Machine-learning estimates, not calculations

{"formula": "zinc-blende aluminium arsenide", "sg": "F-43m", "case": "Ru hopping between interstitial positions, 4+ charge state", "xc": "ML-predicted r2SCAN", "migration barrier [eV]": 1.9}